Estimates from a network trained on simulations for materials that may not exist (not calculations).

At the ML-r²SCAN level, NbPdAs2 in Pnma shows a resistivity at 300 K of 63 μΩ cm. According to ML-HSE06 + SOC, In0.9375Ga0.0625As/In0.6875Ga0.3125As0.5P0.5 on GaAs(110) (remark: this method failed a lab check) has an electron barrier from the first layer into the second of 0.36 eV.